Estimates, from a fitted model

Columns: ML-estimated thermal conductivity [W/(m K)]; ML-estimated shear modulus [GPa]; ML-estimated bulk modulus K [gigapascals]
Tm2Sb2WC2O13: 1.49 33 85
Hg3Te3SeO12: 0.77 17 44.4
Ho2Ge5O13: 4.21 66 159
K2ZrTeO6 (R3): 5.4 90 142
Si0.9Ge0.1C (P63mc): 119 190 215
Y0.99Gd0.01Br3: 1.24 8 15.6
Cu2Hg2SeF6: 0.68 17 51
SmYTe3O9: 1.26 34 66
CuBiPO: 8.1 24 64
AgH: 3.47 19 55
CuS0.03O0.97: 4.54 28 108
Mg0.85Ca0.15O: 10.0 110 149
Ce2S4O11: 2.30 19 31.2
Fe0.92Os0.08P (P213): 6.7 130 199
K3Bi2I6Cl3 (P-3m1): 0.281 6.8 14.0
Te0.5Mo0.5O3: 8.1 76 69
NaCaGaTe3: 0.85 13 25.1
chalcopyrite MgGeP2: 21.3 33 71
CuMnS2O8 (P21/c): 2.90 29 52
BaAs2(HO2)4 (P-1): 1.49 21 37.7
HfPb2: 10.6 29 79
TiTe1.8S0.2: 3.53 21 31.9
Tl6Al2ZnTe3S13: 0.56 13 24.8
FeC8BrO8: 4.22 9 16.7